Estimates from a network trained on simulations for materials that may not exist (not first-principles results)

formula & functional & valence band offset of the film with respect to the substrate [eV] \\
\hline
Bi2GeO5(110)/Ga2AsP(100) [zincblende (110)] heterojunction & ML-r2SCAN+rVV10 with HSE06 band edges & -2.52 \\
monoclinic gallium oxide (100)/Zn3Mo2O9(001) heterojunction & ML-r2SCAN+rVV10 with HSE06 band edges & -0.67 \\
sodium azide (01-12)/gallium fluoride (01-12) heterojunction & ML-r2SCAN+rVV10 with HSE06 band edges & 4.70 \\
hexagonal molybdenum ditelluride (0001)/rubidium calcium fluoride (110) heterojunction & ML-r2SCAN+rVV10 with HSE06 band edges & 4.54 \\